- InPSe3O [P1]: ML-r²SCAN+rVV10 and r²SCAN strongest infrared line 914 cm-1
- CrAlLa3Te7 [P1]: ML-HSE estimated least direct gap 1.3 eV
- PrUTe3Pt3 [P21/c]: ML-r²SCAN permittivity at 633 nm (ε2) 14
- AuZnCNO4 [Pma2]: ML-r²SCAN Debye temperature 232 K
- Hf3YKCN4 [P63mc]: ML-DD-r²SCANH with spin-orbit coupling excess of the least direct gap over the band gap by DD-r2SCANH 0.48 eV
- SnBi2S4 [Pnma]: ML-r²SCAN+rVV10 shifted to the HSE06 gap refractive index at long wavelengths 3.7
- Er3Sc9Sn7B3 [R3m]: ML-r²SCAN Poisson ratio 0.21
- IrZr4C2 [Cmcm]: ML-r²SCAN elastic constant (C11) 331 GPa
- Sc4ZnGaSn2 [R-3m]: ML-r²SCAN interband ε2 (1 eV) 30
- AuCa [Pm-3m], (100) surface: ML-r²SCAN tensile surface stress averaged over directions -0.1 N/m
- ThLa3Rb3Te8 [P-3m1]: ML-r²SCAN+rVV10 formation energy with spin-orbit coupling -1.7 eV/atom
- CeMgRb2Se4 [P2/m]: ML-r²SCAN+rVV10 shifted to the HSE06 gap refractive index at long wavelengths 2.3
- CuRu63 [Fmm2]: ML-r²SCAN lowest plasma frequency 5.0 eV
- Si3O4 [P42/mbc], at 300 K: ML-r²SCAN median lifetime (heat carriers) 18 ps
- GaAl3La4O12 [Cmcm]: ML-r²SCAN + spin-orbit coupling conduction spin splitting coefficient α 0.000 eV Å
- SnAg2SrSe2S2 [P63mc]: ML-r²SCAN+rVV10 isochoric specific heat at 298 K 0.29 J/(g K)
- CsC4O3SF9 [P21]: ML-r²SCAN+rVV10 cohesive energy 4.5 eV/atom
- Tl3YSc2Se6 [C2/m]: ML-r²SCAN shifted to the HSE06 gap efficiency of an ideal solar cell 0.5 μm thick by direct absorption 6 %
- AgCaAs [P63mc]: ML-r²SCAN elastic constant (C13) 31 GPa
- BaCa2Cu3Pt6 [R-3m]: ML-r²SCAN reflectance (550 nm) 59 %
- LiAsF6 [P21/c]: ML-r²SCAN + spin-orbit coupling valence spin splitting 0.0 meV
- Hf2Pt9Al [P4/mmm]: ML-r²SCAN longitudinal sound speed 4.5 km/s
- AgPrTe2 [P-421m]: ML-r²SCAN+rVV10 shifted to the HSE06 gap refractive index at 589 nm (along c) 3.8
- strontium dibromide (SrBr2) [Pnma], (110) surface: ML-r²SCAN+rVV10 estimated gap at face 4.9 eV
- SmMnGe [P4/nmm]: ML-r²SCAN permittivity at 633 nm (ε2) 20
- caesium iodate (CsIO3) [P21/m]: ML-r²SCAN shifted to the HSE06 gap direct absorption at 589 nm 0 per μm
- Y8Cu7Ge [P63/mmc]: ML-r²SCAN reflectance (633 nm) 55 %
- NdRu2Ge2 [Fddd]: ML-r²SCAN reflectance (633 nm) 46 %
- calcium selenogallate (CaGa2Se4) [P4/nbm], Ca vacancy (V_Ca), in the growth environment that most promotes this defect: ML-r²SCAN+rVV10 with HSE06 band edges (remark: further charges may be stable) formation energy with Fermi level at valence band top (charge -1) 2.5 eV
- CaNaSbCl6 [P312]: ML-HSE estimated least direct gap 4.4 eV
- Se4WRh3 [P4/mmm]: ML-r²SCAN width of hyperbolic range 0.00 eV
- Sr3EuCs4F12 [P1]: ML-r²SCAN hole density of states mass 31 m_e